Values estimated by a neural network for possibly hypothetical materials (not first-principles results).

amorphous Si48Ag33Al14Ca5 oxide
functional: ML-r2SCAN with HSE06's shift
remark: a learned potential made the glass; this method failed a lab check
estimated Tauc gap: 4.11 eV